A machine-learned model estimated all of the following values to approximate the stated functional; they are not calculations or measurements. Some random noise has been added.

Using surrogate DFT (r2SCAN), we find that the segregation energy (negative when the best interface site is more stable than a site inside the semiconductor) for an extra chlorine atom between lattice sites placed at the TiPdGe-on-Si(100) interface (remark: an idealized interface) is -3.5 eV.
For the fluorine interstitial at the boundary between Ge(110) and a film of V3Ge (remark: an idealized interface), we find the surrogate DFT (r2SCAN) dopant segregation energy to be -1.4 eV.
For reference, the surrogate DFT (r2SCAN) interfacial segregation energy (energy at the preferred interface site, taking the semiconductor interior as zero) for an extra boron atom between lattice sites at the Si(100) face beneath a layer of a-Hf2La2O7 (remark: an idealized interface; a learned potential made the glass) is -2.48 eV.
Applied to a single beryllium atom replacing Ge at an interface site in the TaSi2/Ge(110) stack (remark: an idealized interface), surrogate DFT (r2SCAN) gives the segregation energy (final minus initial energy as the dopant leaves the semiconductor interior for the best interface site) as about -0.36 eV.
Surrogate DFT (r2SCAN) predicts the interface segregation energy (lowest-energy interface site minus semiconductor bulk site) for Y3Ge5 (AlB2 type with ordered vacancies) on Si(111) with selenium substituting for Si at the interface (remark: an idealized interface) to be -1.3 eV.
With the surrogate DFT (r2SCAN) functional, the segregation energy (minimum dopant energy over interface sites minus its energy within the semiconductor) for the Ge_Si substitutional defect at the junction of Cd and Si(111) (remark: an idealized interface) works out to about -0.07 eV.
At the surrogate DFT (r2SCAN) level, the segregation energy (minimum dopant energy over interface sites minus its energy within the semiconductor) for the a-Ti0.6Zn0.4O1.6/SiGe(100) interface with a single nitrogen atom replacing Si (remark: an idealized interface; a learned potential made the glass) is -2.2 eV.
Within surrogate DFT (r2SCAN), the segregation energy (negative when the best interface site is more stable than a site inside the semiconductor) for zinc on the Si sublattice placed at the Ta3Sn (relaxed from COD 4123983)-on-Si(110) interface (remark: an idealized interface) comes to -2.0 eV.
The segregation energy (best interface site versus semiconductor bulk, negative values favour pile-up) that surrogate DFT (r2SCAN) assigns to the V3Pt/Ge(111) interface with the tellurium-on-Ge substitution (remark: an idealized interface) is -2.0 eV.
Surrogate DFT (r2SCAN) interfacial dopant segregation energy for a single selenium atom replacing Si sitting between the Mo3Si film and the Si(110) surface (remark: an idealized interface): about -1.90 eV.
